{"compound": "In0.4375Ga0.5625P/GaSb heterojunction, strained to ZnTe (001)", "method": "ML-HSE06 + SOC", "remark": "this method failed a lab check", "electron barrier from the first layer into the second [eV]": 0.44}
{"compound": "monoclinic RhTeCl", "space_group": "C2/m", "method": "ML-r2SCAN+rVV10", "remark": "without LO-TO splitting", "highest zone-center phonon frequency [cm-1]": 250}
{"compound": "crystalline MoZrC2 on amorphous SiO2", "method": "ML-r²SCAN", "remark": "a learned potential made the glass", "unrelaxed work of separation [J/m²]": 0.95}
{"compound": "amorphous Zn42W31Si27 oxide", "method": "ML-r²SCAN", "remark": "a learned potential made the glass", "static dielectric constant": 8.7}
{"compound": "interface between Re(0001) and Ti2N(101)", "method": "ML-r2SCAN+rVV10", "remark": "this method failed a lab check", "work of separation [J/m²]": 3.71}
{"compound": "Li(110) on BeAl2O4(100) (olivine structure)", "method": "ML-r2SCAN+rVV10 with HSE06 band edges", "electron barrier [eV]": 3.55}
{"compound": "trigonal Mn3ZnMg2CN", "space_group": "P3m1", "method": "ML-r²SCAN", "predicted band gap [eV]": 0.00}
{"compound": "interface between Pt3Sn(111) and La2SiO5(100)", "method": "ML-r2SCAN+rVV10 with HSE06 band edges", "electron barrier [eV]": 3.40}
{"compound": "tetragonal ZnAl2S4 (zinc thioaluminate)", "space_group": "I-4", "system": "O incorporated on the S sublattice", "method": "ML-HSE", "remark": "further charges may be stable", "transition level above valence band (0/-1) [eV]": 4.01}
{"compound": "a-In0.48Nb0.36Ta0.16Ox", "method": "ML-r2SCAN+rVV10", "remark": "a learned potential made the glass", "formation energy [eV/atom]": -2.49}
{"compound": "monoclinic Sn2OBr2", "space_group": "P21/m", "method": "ML-HSE", "predicted band gap [eV]": 2.42}
{"compound": "PrRh2Ge2", "space_group": "I4/mmm", "method": "ML-r²SCAN", "shear modulus [GPa]": 73}
{"compound": "amorphous As0.21Te0.79", "method": "ML-r2SCAN+D3", "remark": "a learned potential made the glass", "formation energy [eV/atom]": 0.12}
{"compound": "amorphous Zr0.43Ti0.31Hf0.13Mg0.13O1.87", "method": "ML-r2SCAN+rVV10", "remark": "a learned potential made the glass", "formation energy [eV/atom]": -3.50}
{"compound": "MgSc8Cd3O16", "space_group": "P-3m1", "method": "ML-r2SCAN+U, with HSE06's ε∞", "static dielectric constant": 14.5}
{"compound": "interface between AgMg(110) and ZnWO4(010)", "method": "ML-r2SCAN+rVV10 with HSE06 band edges", "electron barrier [eV]": 0.39}
{"compound": "crystalline Ta3WC4 in contact with amorphous HfO2", "method": "ML-r²SCAN", "remark": "a learned potential made the glass; this method failed a lab check", "effective work function [eV]": 3.98}
{"compound": "In0.5625Ga0.4375P/In0.625Ga0.375P on In0.048Ga0.952As(001)", "method": "ML-HSE06 + SOC", "remark": "this method failed a lab check", "electron barrier from the first layer into the second [eV]": -0.08}
{"compound": "triclinic C12H13N3O5", "space_group": "P-1", "system": "(100) slab, from the bulk band edges", "method": "ML-r2SCAN+rVV10", "ionization energy [eV]": 5.64}
{"compound": "hexagonal Te2Se", "space_group": "P63mc", "system": "H interstitial", "method": "ML-HSE", "remark": "further charges may be stable", "transition level above valence band (+1/0) [eV]": 0.76}
{"compound": "hexagonal Rh6YSi4", "space_group": "P-6", "method": "ML-r²SCAN", "bulk modulus [GPa]": 212}
{"compound": "rhombohedral Ti3HfSr3Sb5", "space_group": "R3", "system": "(0001) slab", "method": "ML-r²SCAN", "work function [eV]": 2.64}
{"compound": "Fd-3m SrPd2(100) on F-43m ZnSe(100)", "method": "ML-r2SCAN+rVV10", "remark": "this method failed a lab check", "work of separation [J/m²]": 1.85}
{"compound": "monoclinic Fr2GeOS2", "space_group": "C2/m", "system": "(110) slab", "method": "ML-r²SCAN", "ionization energy [eV]": 4.25}